| Formula | Symmetry | System | Theory | Result |
|---|---|---|---|---|
| BeSiN2 | R-3m | (0001) surface | ML-DFT-r2SCAN | ionization potential 5.19 eV |
| Ti6CdSb | R-3, #148 | (02-21) facet | ML-DFT-r2SCAN | work function 3.75 eV |